Estimates for ideal, clean interfaces

When Au(110) [Fm$\bar{3}$m] covered by Pd$_2$Si(10$\bar{1}$0) [P$\bar{6}$2m] is calculated with ML-r²SCAN+rVV10, the work of separation is 2.6 J/m².
We ran ML-r²SCAN+rVV10 on GaN(11$\bar{2}$0) [P6$_3$mc] covered by TlCl(100) [Pm$\bar{3}$m] and found that its work of separation is 0.5 J/m².
We ran ML-r²SCAN+rVV10 on LuPd(100) [Pm$\bar{3}$m] covered by Ti$_8$C$_5$(01$\bar{1}$2) [R$\bar{3}$m] and found that its work of separation is 2.6 J/m².
When P63/mmc Zr(10-10) on Pm-3n Nb3Te(100) is calculated with ML-r²SCAN+rVV10, the work of separation is 4.1 J/m².
We ran ML-r²SCAN+rVV10 on P4/mmm Sr2Nb5O9(001) on P6/mmm YSi2(10-11) and found that its work of separation is 0.9 J/m².
When I41/amd MoB(001) on I41/amd Mo2N(101) is calculated with ML-r²SCAN+rVV10, the work of separation is 5 J/m².
When I4/mmm WSi2(001) on Pm-3m HfRu(100) is calculated with ML-r²SCAN+rVV10, the work of separation is 5.6 J/m².
When Cmcm V2B3(010) on C2/m Ga2O3(100) is calculated with ML-r²SCAN+rVV10 (remark: this method failed a lab check: work of separation), the work of separation is 2.7 J/m².